| formula | method | electron barrier [eV] |
|---|---|---|
| Fe(110) on LaGaO3(120) (orthorhombic perovskite structure) | ML-r²SCAN+rVV10 with HSE06 band edges | 2.10 |
| layered boron nitride-type BN(0001)–Re(0001) interface | ML-r²SCAN+rVV10 with HSE06 band edges | 2.82 |
| Cu(111) on YVO4(110) (zircon structure) | ML-r²SCAN+rVV10 with HSE06 band edges | 0.34 |
| SnO₂(110)–Rh(001) interface | ML-r²SCAN+rVV10 with HSE06 band edges | 0.10 |
| SnO2-terminated BaSnO₃(001)–Ir(111) interface | ML-r²SCAN+rVV10 with HSE06 band edges | 0.39 |
| NaTaO₃(010)–Pt₃Sn(111) interface | ML-r²SCAN+rVV10 with HSE06 band edges | 0.94 |
| Sn-terminated CaSnO₃(010)–TiAl(101) interface | ML-r²SCAN+rVV10 with HSE06 band edges | 0.55 |
| LiF(110)–Ga(010) interface | ML-r²SCAN+rVV10 with HSE06 band edges | 5.98 |
| Au(001) on AlF3(11−20) (rhombohedral trifluoride structure) | ML-r²SCAN+rVV10 with HSE06 band edges | 1.99 |
| LaGaO₃(010)–Zn(0001) interface | ML-r²SCAN+rVV10 with HSE06 band edges | 2.33 |
| YAlO₃(010)–Cr(110) interface | ML-r²SCAN+rVV10 with HSE06 band edges | 3.45 |
| MgO(001)–Os(0001) interface | ML-r²SCAN+rVV10 with HSE06 band edges | 4.27 |
| YTaO₄(−111)–Rh(001) interface | ML-r²SCAN+rVV10 with HSE06 band edges | 2.27 |
| CuAu(101) on SiO2(0001) (quartz structure) | ML-r²SCAN+rVV10 with HSE06 band edges | 2.75 |
| Ca-terminated CaZrO₃(010)–Ag(111) interface | ML-r²SCAN+rVV10 with HSE06 band edges | 2.54 |
| MgF₂(110)–Pt₃Sn(111) interface | ML-r²SCAN+rVV10 with HSE06 band edges | 3.29 |
| ZnWO₄(010)–Sb(0001) interface | ML-r²SCAN+rVV10 with HSE06 band edges | 0.86 |
| CaTiO₃(001)–Bi(0001) interface | ML-r²SCAN+rVV10 with HSE06 band edges | 0.67 |
| TiAl(101) on Ga2O3(010) (β-gallia structure) | ML-r²SCAN+rVV10 with HSE06 band edges | 0.39 |
| B₂O₃(01−11)–Ir(001) interface | ML-r²SCAN+rVV10 with HSE06 band edges | 4.08 |
| anatase-type TiO₂(101)–Ru(0001) interface | ML-r²SCAN+rVV10 with HSE06 band edges | 0.27 |
| La₂SiO₅(100)–Re(0001) interface | ML-r²SCAN+rVV10 with HSE06 band edges | 2.53 |
| Zr-terminated SrZrO₃(101)–Mg(0001) interface | ML-r²SCAN+rVV10 with HSE06 band edges | 1.02 |
| corundum-type Al₂O₃(01−12)–Zn(0001) interface | ML-r²SCAN+rVV10 with HSE06 band edges | 3.66 |